Machine-learning estimates, not calculations

compound, functional, W_sep [J/m2]
Pm-3m NbRh3(111) on a P6/mmm YGa2(0001) substrate, ML-estimated r2SCAN+rVV10, 3.56
Pnma LaYO3(100) on a Pnma CaZrO3(010) substrate, ML-estimated r2SCAN+rVV10, 1.51